Predictions of a model fitted to DFT for real and hypothetical materials

[ML-r²SCAN+rVV10 with HSE06 band edges] tetragonal SrAu₂O₄(100) deposited on tetragonal BaTiO₃(100), fit 2: valence band offset ΔE_v (positive if lower in BaTiO₃) = 0.21 eV